Estimates, from a fitted model

For each compound: ML-estimated point of fusion [K]; ML-estimated volume modulus [GPa]; ML-estimated enthalpy of formation ΔH_f [eV/atom]; ML-estimated volume per atom V₀ [Å^3]; ML-estimated polycrystalline shear modulus [GPa]
CeRe2: 2162 180 -0.17 19.23 44.2
HoNbI8: 757 11.1 -0.9 40.3 7.0
ZrMoO4: 2098 209 -2.9 11.24 98
Li5Y2Ga8Hg6: 918 66 -0.41 18.26 30.8
Cd3Ta6Ge4Se26: 1204 34.8 -0.62 24.4 19.5
InCl3 [C2/m]: 680 13.5 -1.4 26.6 7.6
Li5Au2: 843 39.8 -0.36 15.67 14.6
YAsF8: 545 26.1 -3.1 14.42 15.7
ScBr5: 481 9.2 -1.4 33.6 4.94
K13Y2: 401 4.28 0.06 69.0 1.38
MgCuCr: 1082 82 0.03 15.05 43.0
Ta3B3N8: 1921 214 -1.0 10.15 109
TeBr4: 451 10.4 -0.39 35.4 5.6
PCl4: 275 8.3 -0.76 27.9 4.52
Ti0.5Al0.5O: 2171 198 -2.8 9.63 122
La11O20: 2483 131 -3.5 15.64 54
Tm0.96Se0.75Te0.25: 2219 81 -1.9 24.1 32.3
CsPCSe: 622 13.1 -0.28 31.4 5.5
Mg17Ge4: 876 47.2 -0.16 21.4 24.6
Hf3ClF13: 910 49.6 -3.6 14.95 22.8
GeAl2: 934 71 -0.06 18.71 36.6
Rb2AlF5 [P4/mmm]: 1053 27.4 -3.5 17.83 15.4
NaGaSiTe4: 858 19.6 -0.50 31.7 9.6
KNiBr3: 907 19.5 -1.2 27.5 8.8